the β-(AlxGa1−x)2O3 (x = 0.25)/β-(AlxGa1−x)2O3 (x = 0.625) interface, coherently strained to (−201)-oriented β-Ga2O3 was studied in an ML model of a dielectric-dependent hybrid + spin-orbit coupling (remark: this method failed a lab check), where its VBM of β-Al0.5Ga1.5O3 relative to β-Al1.25Ga0.75O3 equals 0.25 eV.

Within ML-r2SCAN meta-GGA, SiO2–Y2O3–Al2O3 glass (60.1 mol% SiO2, 28 mol% Y2O3, 11.9 mol% Al2O3) (remark: a learned potential made the glass) is found to have a formation energy E_f of -3.33 eV/atom.

Within ML-r2SCAN+rVV10 with HSE06 band edges, an As atom occupying a Na lattice site in NaZnInS3 (space group R3m) (remark: further charges may be stable) is found to have a transition level ε(0/+) measured from the VBM of 1.69 eV.

Within ML-HSE06 hybrid DFT, KSmS2 (space group R-3m) is found to have an electronic contribution to the dielectric constant of 4.43.